Estimated by a model fitted to DFT

zinc-blende GaSb (#216), interstitial lutetium diffusion, +3 charge state by surrogate HSE06 → migration barrier 1.48 eV
HfSiO4 (#141), boron-copper pair (B_Si–Cu_Hf) by ML-HSE06 (remark: shallow levels aren't counted) → transition level above valence band (-2/-3) 2.69 eV
wurtzite AlN (P63mc), Ga on N's site next to a vacancy of N by ML-predicted HSE06 (remark: shallow levels aren't counted) → transition level above valence band (-1/-2) 4.9 eV
alpha-Al2O3 (#167), lithium-silicon pair (Li_Al–Si_Al) by ML-HSE06 (remark: shallow levels aren't counted) → transition level above valence band (+1/0) 0.88 eV
cubic diamond (C), pair made of substitutional palladium and vanadium at an interstitial site by ML-predicted HSE06 → binding energy (positive if they attract) (between neutral defects) 5.23 eV
diamond-cubic Si (#227), interstitial platinum diffusion, +2 charge state by surrogate HSE06 → migration barrier 0.82 eV
zinc-blende ZnSe (#216), Vac_Zn-mediated Ni_Zn diffusion, -2 charge state by ML-predicted HSE06 → migration barrier 1.41 eV
4H-SiC (#186), chromium-magnesium pair (Cr_C–Mg_C) by surrogate HSE06 → binding energy (positive if they attract) (Cr_C(+1) + Mg_C(-1) → Cr_C–Mg_C(0)) 1.81 eV
zinc-blende ZnS (#216), gallium-molybdenum pair (Ga_Zn–Mo_Zn) by ML-estimated HSE06 → binding energy (positive if they attract) (between neutral defects) 0.62 eV
HfZrO4 (Pc), I migration by the interstitial mechanism, ordered ferroelectric, charge -1 by surrogate HSE06 → migration barrier 1.05 eV
beta-Ga2O3 (#12), molybdenum-vacancy pair (Mo_Ga–Vac_O) by ML-estimated HSE06 (remark: shallow levels aren't counted) → transition level above valence band (+2/+1) 2.34 eV
alpha-quartz SiO2 (#154), selenium-oxygen pair (Se_O–O_i) by surrogate HSE06 (remark: shallow levels aren't counted) → transition level above valence band (+2/+1) 0.84 eV
h-BN, yttrium-chromium pair (Y_B–Cr_i) by surrogate HSE06 (remark: shallow levels aren't counted) → transition level above valence band (0/-1) 5.04 eV
monoclinic HfO2 (#14), iodine-manganese pair (I_O–Mn_i) by ML-HSE06 → binding energy (positive if they attract) (I_O(+3) + Mn_i(+5) → I_O–Mn_i(+8)) -2.56 eV
CuAu-I ordered InGaAs2 (P-4m2), Al on In's site next to S on As's site, an ordered alloy by ML-HSE06 → binding energy (positive if they attract) (Fermi level at the valence band's top) -0.09 eV
InGaZnO4 (P2/m), Ca on Ga's site next to Y on Zn's site, an ordered alloy by ML-estimated HSE06 → binding energy (positive if they attract) (Ca_Ga(0) + Y_Zn(+1) → Ca_Ga–Y_Zn(+1)) 0.14 eV